Machine-learning estimates, not calculations

When P4/mbm Mo3B2(110) on P21/m HfS3(001) is calculated with ML-estimated r2SCAN+rVV10 (remark: this method failed a lab check: work of separation), the work of separation (WoS) is 3.5 J m⁻².
When I41md TaP(103) on P-3m1 SiTe2(10-10) is calculated with ML-estimated r2SCAN+rVV10, the work of separation (WoS) is 1.1 J m⁻².
When ditantalum silicide (101) deposited on ScPt(110) is calculated with ML-estimated r2SCAN+rVV10, the work of separation (WoS) is 3.3 J m⁻².
We ran ML-estimated r2SCAN+rVV10 on YCu5(10-10) deposited on iridium oxide (100) and found that its work of separation (WoS) is 4.3 J m⁻².
We ran ML-estimated r2SCAN+rVV10 on platinum diarsenide (100) deposited on strontium hafnate (010) and found that its work of separation (WoS) is 1 J m⁻².
We ran ML-estimated r2SCAN+rVV10 on LuMg(100) deposited on PdHg(110) and found that its work of separation (WoS) is 2.9 J m⁻².
We ran ML-estimated r2SCAN+rVV10 on C2/c NdNbO4(010) on I-42d CdSnP2(101) and found that its work of separation (WoS) is 0.5 J m⁻².
When a film of barium(110) on calcium fluoride (111) is calculated with ML-estimated r2SCAN+rVV10 (remark: this method failed a lab check: a work of adhesion's change between two substrates), the interfacial cleavage energy is 0.4 J m⁻².
We ran ML-estimated r2SCAN+rVV10 on P63/mmc NiSb(10-11) on I-42d MgSiAs2(001) (remark: this method failed a lab check: work of separation) and found that its work of separation (WoS) is 1.8 J m⁻².
When a film of cobalt aluminide (110) on titanium monosilicide (001) is calculated with ML-estimated r2SCAN+rVV10 (remark: this method has passed no lab check, and failed one on pairs that react), the interfacial cleavage energy is 3.1 J m⁻².
We ran ML-estimated r2SCAN+rVV10 on P4/mbm V3B2(100) on Pnnm In4Se3(010) (remark: this method failed a lab check: work of separation) and found that its work of separation (WoS) is 2 J m⁻².
We ran ML-estimated r2SCAN+rVV10 on titanium ditelluride (0001) deposited on niobium monoboride (010) and found that its work of separation (WoS) is 2.1 J m⁻².